Estimates, from a fitted model

Columns: ML-estimated bandgap [eV]; ML-estimated formation enthalpy [eV per atom]; ML-estimated Young modulus [GPa]
Mg2AgIn0.4Bi0.6S4 = 1.80, -0.98, 64
BiBrPbSe2 = 1.02, -0.54, 38.1
Tl0.9In0.8Sn0.1Se2 = 1.72, -0.54, 33.0
LiBr0.92Cl0.08 = 7.32, -1.84, 40.1
Rb3TaTe4 = 1.93, -0.92, 13.6
Cs2AgBiBr0.47I5.53 = 1.89, -0.98, 20.7
Li4.9Cr0.1TeO6 = 3.19, -2.01, 129
Dy3Al0.5SiS2.1O4.9 = 3.69, -3.27, 160